Surrogate-model predictions (not simulated directly):

[ML-r²SCAN] Mg4Ti3MnNb10N16 in P6_3/mmc: bulk modulus B0 = 266 GPa
[ML-r2SCAN+rVV10] LaGdAs2N in R-3m: bulk modulus B0 = 73 GPa
[ML-r²SCAN] AlMg2Sn2 in I4/mmm: bulk modulus B0 = 50 GPa
[ML-r²SCAN] MgHfNi2Bi2 in I-42d: bulk modulus B0 = 99 GPa